{"formula": "orthorhombic CCd2GaSe4", "sg": "No. 31", "case": "neutral C vacancy (VC), C-rich", "xc": "ML-r²SCAN", "ΔEf [eV]": 0.45}
{"formula": "triclinic nickel platinum phosphide (NiPtP4)", "sg": "No. 2", "xc": "ML-r2SCAN+rVV10", "remark": "without LO-TO splitting", "highest optical phonon frequency at Γ [cm⁻¹]": 502}
{"formula": "amorphous Fe59Co8Si18P15", "xc": "ML-r²SCAN", "remark": "a learned potential made the glass", "volumetric mass density [g/cc]": 6.77}
{"formula": "trigonal Mo3SeCl7", "sg": "No. 156", "xc": "ML-r2SCAN+U+rVV10", "effective mass of a hole (m*h) [m0]": 5.8}
{"formula": "orthorhombic manganese aluminum boride (Mn4AlB5)", "sg": "No. 63", "case": "(131) surface plane", "xc": "ML-r²SCAN", "E_surf [J m⁻²]": 2.06}
{"formula": "monoclinic lead zinc sulfide (Pb2ZnS3)", "sg": "No. 11", "xc": "ML-HSE06", "predicted VBM–CBM gap [eV]": 1.80}
{"formula": "monoclinic lutetium scandium oxide (LuScO3)", "sg": "No. 15", "case": "O vacancy (V_O) diffusion, ion charge: -2, path: the easiest", "xc": "ML-r2SCAN on a learned potential's paths", "migration energy [eV]": 0.73}
{"formula": "orthorhombic copper chromium tantalum sulfide (Cu2Cr3TaS8)", "sg": "No. 53", "xc": "ML-r2SCAN+rVV10", "shear modulus of elasticity [GPa]": 43.1}
{"formula": "tetragonal SrMgMnCdSnAu2", "sg": "No. 123", "xc": "ML-r²SCAN", "predicted VBM–CBM gap [eV]": 0.00}
{"formula": "CaSi5", "sg": "C2/m", "xc": "ML-r²SCAN", "shear modulus of elasticity [GPa]": 47.7}
{"formula": "orthorhombic Na2S5(110)/monoclinic Ga2O3(100) interface", "xc": "ML-r2SCAN+rVV10 with HSE06 band edges", "valence-band offset (Na2S5 minus Ga2O3) [eV]": 2.41}
{"formula": "amorphous Sn8Sb34Te58", "xc": "ML-r2SCAN+rVV10", "remark": "a learned potential made the glass", "formation energy per atom (E_form) [eV atom⁻¹]": -0.02}